Surrogate-model predictions

When monoclinic As2Te3 (100) covered by rock-salt ErAs (100) is calculated with ML-predicted r2SCAN+rVV10 (remark: this method failed a lab check: work of separation), the work of separation (WoS) is 0.4 J/m².
When hexagonal BeO (11-20) covered by cubic PtSn2 (110) is calculated with ML-predicted r2SCAN+rVV10 (remark: this method failed a lab check: work of separation), the work of separation (WoS) is 0.3 J/m².
We ran ML-predicted r2SCAN+rVV10 on monoclinic Sb2AsS2 (20-1) covered by cubic GeTe (100) and found that its work of separation (WoS) is 0.4 J/m².
When Fm-3m TaC(100) on Pm-3m TiTc(111) is calculated with ML-predicted r2SCAN+rVV10, the work of separation (WoS) is 3.6 J/m².
We ran ML-predicted r2SCAN+rVV10 on cubic SrHg (111) covered by tetragonal Sn (100) and found that its work of separation (WoS) is 1.4 J/m².
We ran ML-predicted r2SCAN+rVV10 on tetragonal TiGa3 (112) covered by cubic Nb3Ge (100) and found that its work of separation (WoS) is 3.4 J/m².
When I41/amd Sn(110) on Pmn21 WTe2(001) is calculated with ML-predicted r2SCAN+rVV10, the work of separation (WoS) is 0.4 J/m².
When β-PbF2 (111) covered by trigonal CaCd2Sb2 (0001) is calculated with ML-predicted r2SCAN+rVV10, the work of separation (WoS) is 0.4 J/m².
We ran ML-predicted r2SCAN+rVV10 on fcc Pd (110) covered by hexagonal Cd (10-11) and found that its work of separation (WoS) is 3.6 J/m².
When tetragonal AgAlSe2 (101) covered by tetragonal Ti5Te4 (100) is calculated with ML-predicted r2SCAN+rVV10 (remark: this method failed a lab check: work of separation), the work of separation (WoS) is 0.3 J/m².
When P4/mmm SrNb4O6(001) on I4/mmm Pt2Si(101) is calculated with ML-predicted r2SCAN+rVV10, the work of separation (WoS) is 1.8 J/m².
When cubic Sr3SnO (100) covered by C15 YRh2 (100) is calculated with ML-predicted r2SCAN+rVV10, the work of separation (WoS) is 2.5 J/m².
We ran ML-predicted r2SCAN+rVV10 on orthorhombic Sr2In2O5 (100) covered by cubic CuI (100) and found that its work of separation (WoS) is 1.7 J/m².
When tetragonal Pd4Se (100) covered by cubic LaRu2 (100) is calculated with ML-predicted r2SCAN+rVV10, the work of separation (WoS) is 3.9 J/m².
We ran ML-predicted r2SCAN+rVV10 on tetragonal NbP (001) covered by monoclinic NbSb2 (20-1) and found that its work of separation (WoS) is 3 J/m².
We ran ML-predicted r2SCAN+rVV10 on CsCl-type TbZn (110) covered by orthorhombic NiGe (101) and found that its work of separation (WoS) is 2.8 J/m².
When R-3m NaHoS2(10-14) on P42/mnm MnF2(100) is calculated with ML-predicted r2SCAN+rVV10, the work of separation (WoS) is 0.6 J/m².
We ran ML-predicted r2SCAN+rVV10 on orthorhombic ScGe2 (010) covered by hexagonal MoC (10-10) and found that its work of separation (WoS) is 3.2 J/m².
When cubic SrF2 (110) covered by cubic SrPd2 (110) is calculated with ML-predicted r2SCAN+rVV10 (remark: this method failed a lab check: work of separation), the work of separation (WoS) is 0.8 J/m².
When hexagonal Cd (0001) covered by tetragonal Mo2B (101) is calculated with ML-predicted r2SCAN+rVV10, the work of separation (WoS) is 2.3 J/m².
We ran ML-predicted r2SCAN+rVV10 on P63/mmc Zr(10-10) on R-3m GaGeTe(0001) (remark: this method failed a lab check: work of separation) and found that its work of separation (WoS) is 1.7 J/m².
When rhombohedral Y2C (0001) covered by hexagonal Ti5Si3 (0001) is calculated with ML-predicted r2SCAN+rVV10, the work of separation (WoS) is 2.7 J/m².
When body-centered tetragonal In (110) covered by orthorhombic MoP2 (111) is calculated with ML-predicted r2SCAN+rVV10, the work of separation (WoS) is 1.5 J/m².
When the Si3N4 (0001) (α-silicon nitride structure)–Ti (0001) interface is calculated with ML-predicted r2SCAN+rVV10 (remark: this method failed its lab check), the interfacial cleavage energy is 4.1 J/m².
When monoclinic NbAs2 (001) covered by cubic Sr3SnO (110) is calculated with ML-predicted r2SCAN+rVV10, the work of separation (WoS) is 1.8 J/m².
We ran ML-predicted r2SCAN+rVV10 on orthorhombic CaZrO3 (100) covered by α-Ti3AlC2 (0001) (remark: this method failed a lab check: work of separation) and found that its work of separation (WoS) is 2.5 J/m².
When hexagonal Ti (10-10) covered by rock-salt LaBi (100) is calculated with ML-predicted r2SCAN+rVV10, the work of separation (WoS) is 2.1 J/m².
We ran ML-predicted r2SCAN+rVV10 on hexagonal AlN (10-10) covered by fcc Cu (100) (remark: this method failed a lab check: work of separation) and found that its work of separation (WoS) is 2.2 J/m².
We ran ML-predicted r2SCAN+rVV10 on tetragonal CoPt (001) covered by bcc Nb (110) and found that its work of separation (WoS) is 5.4 J/m².
We ran ML-predicted r2SCAN+rVV10 on tetragonal MnPd (110) covered by orthorhombic Ru4Si3 (001) and found that its work of separation (WoS) is 3.4 J/m².
We ran ML-predicted r2SCAN+rVV10 on rhombohedral NaBiO3 (0001) covered by cubic BaSnO3 (100) and found that its work of separation (WoS) is 0.7 J/m².
We ran ML-predicted r2SCAN+rVV10 on the MoO2 (010) (tugarinovite type)–Na (110) interface (remark: this method has passed no lab check, and failed one on pairs that react) and found that its interfacial cleavage energy is 1.6 J/m².